Calculated results with some random noise added

Crystal	Symmetry	System	Theory	Remark	Result
GaN	P63mc	+4 state of Hf atom at an interstitial site, wurtzite	approximate HSE06	In r2SCAN a form with the displaced host atom further from the guest, or the host further rearranged, lies up to 0.2 eV below the lowest compact form	kinetic barrier to long-range diffusion (within the (0 0 1) plane) 1.8 eV
α-Al2O3	R-3c	first-neighbour pair formed by interstitial H and the N_O substitutional defect	approximate HSE06	N_O–H_i(+4) may not be converged; the host may rearrange around N_O–H_i(+4)	depth of the +4/+2 level below the CBM 7.54 eV
monoclinic HfO2	-	interstitial N next to interstitial N	approximate HSE06	N_i–N_i(+6) may not be converged	E_C − ε(+6/+4) 5.61 eV